ML estimates for possibly hypothetical materials (not simulated directly).

[ML-HSE06 hybrid DFT] K8Pb2O7(O2) [P1], (011) surface, from the bulk band edges: IP = 3.8 eV
[ML-HSE06 hybrid DFT] Sr4CaO5 [I4/m], Cl_{O} (remark: further charges may be stable): (+1/0) level relative to the valence band maximum = 4.9 eV
[ML-r2SCAN meta-GGA] BaMg2B3P2N3 [P-1], Vac_{N}^{0}, N-rich: defect formation enthalpy ΔH_f = 6.5 eV
[ML-HSE06 hybrid DFT] SrAg2SiS4 [I222], Li on Sr's site (remark: further charges may be stable): (0/-1) level relative to the valence band maximum = 0.0 eV